Approximate values: calculated results with some random noise added.

Turning to SiO₂ (001) (I-42d) deposited on Cu₃NbSe₄ (100), the approximate r²SCAN+rVV10 interface separation energy amounts to about 0.7 J m⁻².
The approximate r²SCAN+rVV10 prediction for the interface separation energy of HoMg (110) deposited on CuAu (101) is about 2.71 J m⁻².
If you need the interface separation energy for Ca₃SiO (110) deposited on hexagonal MoS₂ (0001), approximate r²SCAN+rVV10 gives 0.9 J m⁻².
Estimated interface separation energy for As₂S₃ (010) deposited on BaO (100) (approximate r²SCAN+rVV10): 0.25 J m⁻².
Evaluating the interface separation energy for Zr₂Ni (110) deposited on Tc (10-10) with approximate r²SCAN+rVV10 gives about 4.88 J m⁻².
In the approximate r²SCAN+rVV10 description of Ir(001) on CaMoO4(001) (scheelite structure) (remark: this method failed a lab check: a work of adhesion's change between two substrates), the work of interfacial separation per unit area is about 0.70 J m⁻².
What does approximate r²SCAN+rVV10 give for the interface separation energy of hexagonal MoS₂ (0001) deposited on rhombohedral Al₂O₃ (0001)? about 0.55 J m⁻².
According to approximate r²SCAN+rVV10, the interface separation energy for P4/nmm BiOF(001) on Fm-3m NaI(110) equals about 0.05 J m⁻².
With approximate r²SCAN+rVV10, the interface separation energy for Mg₂Si (110) deposited on CaCN₂ (01-12) is 0.6 J m⁻².
Estimated interface separation energy for TmIn₃ (110) deposited on SiGe (110) (remark: this method failed a lab check: work of separation) (approximate r²SCAN+rVV10): 2.26 J m⁻².
Entry for MgGeAs₂ (110) deposited on cubic La₂O₃ (110): approximate r²SCAN+rVV10 interface separation energy = 1.19 J m⁻².
With exchange and correlation described by approximate r²SCAN+rVV10, the interface separation energy for HfO₂ (010) (Pbca) deposited on InBO₃ (10-11) is about 1.7 J m⁻².
With the approximate r²SCAN+rVV10 functional, the interface separation energy for Ni₃Sn₄ (20-1) deposited on Ni₃N (10-11) works out to about 3.9 J m⁻².
When the Mo₂C (111)/NiAl (110) interface is treated with approximate r²SCAN+rVV10, the work of interfacial separation per unit area is about 2.76 J m⁻².
Evaluating the interface separation energy for Nb₃S₄ (10-10) deposited on Cr₅B₃ (101) with approximate r²SCAN+rVV10 gives 2.5 J m⁻².
For ZrGe (001) deposited on BaTe₂ (101) (remark: this method failed a lab check: work of separation), the interface separation energy at the approximate r²SCAN+rVV10 level of theory is about 1.4 J m⁻².
Q: What is the approximate r²SCAN+rVV10 interface separation energy for 4H SiC (10-10) deposited on MgO (100)? A: about 1.16 J m⁻².
